Approximate values from a learned model (not calculations).

an ML model of a dielectric-dependent hybrid+SOC gives the strontium stannate/sodium antimonate interface on a (001) LaAl0.75Sc0.25O3 substrate (remark: this method failed a lab check) a hole barrier from the first layer into the second of 0.27 eV.